| Crystal | Space group | System | Method | Remark | Result |
|---|---|---|---|---|---|
| Ag3F7Yb | No. 8 | - | ML-r²SCAN | - | plasma frequency 0.31 eV |
| BaP8 | No. 2 | S substitutional on P (S_P), in the growth that favours it most | ML-r²SCAN with HSE06 band edges | further charges may be stable | formation energy with Fermi level in mid gap 1.39 eV |
| glassy Al0.67La0.19Lu0.11Hf0.03O0.77N0.49 | - | - | ML-r²SCAN+rVV10 | a learned potential made the glass | density 4.94 g/cm³ |
| SrCoIO6 | P312 | - | ML-r²SCAN | - | mean electron mass 3.0 m_e |
| Ca4S3Te | No. 5 | - | ML-HSE | - | estimated band gap 2.75 eV |
| glassy ZnO-In2O3-HfO2 (molar ratio 59.4:29:11.6) | - | - | ML-r²SCAN+rVV10 | a learned potential made the glass | Young's modulus 105 GPa |
| CCa2GeN4 | No. 82 | missing N atom (v_N) | ML-DD-RSH-CAM | further charges may be stable | transition level above valence band (0/-1) 3.72 eV |
| amorphous Zr55Hf45 | - | - | ML-r²SCAN | a learned potential made the glass | density 9.75 g/cm³ |
| a-Co49B32Ni14Ta5 | - | - | ML-r²SCAN | a learned potential made the glass | formation energy -0.07 eV/atom |
| glassy Si0.56Ti0.34B0.1ON0.64 | - | - | ML-r²SCAN | a learned potential made the glass | static dielectric constant 10.6 |
| glassy Te62Se34Ge4 | - | - | ML-r²SCAN+rVV10 | a learned potential made the glass | Young's modulus 17.4 GPa |
| FSZn4 | No. 2 | - | ML-HSE | - | estimated band gap 0.00 eV |
| V(110) on YF3(111) (β-YF3 structure) | - | - | ML-r²SCAN+rVV10 with HSE06 band edges | - | electron barrier 3.40 eV |
| AsBa2Se | No. 141 | - | ML-HSE | - | estimated band gap 0.91 eV |
| LuMg3P3 | No. 194 | - | ML-r²SCAN | - | estimated band gap 1.12 eV |
| sodium tetrafluoroaluminate | No. 63 | - | ML-r²SCAN | - | static permittivity 5.68 |